Estimates from a network trained on simulations:

ML-r2SCAN+rVV10 run on amorphous Sn57Ta25Zn10In8 oxide (remark: a learned potential made the glass) finished: energy of formation from the elements = -2.10 eV/atom